Estimates from a network trained on simulations for known or invented materials

In2AsP(110) covered by Pd2Ge | ML-r2SCAN | interfacial energy γ: 0.68 J m⁻²
AlRh4Si2 [P42/mnm] | ML-r2SCAN | ΔE_f: -0.77 eV atom⁻¹
crystalline Ta3NbC4/amorphous SiO2 | ML-r2SCAN (remark: a learned potential made the glass; this method failed a lab check) | effective work function of the metal on the dielectric: 3.99 eV
MgGeAsP [I212121] | ML-G0W0 with spin-orbit coupling | estimated band gap: 2.09 eV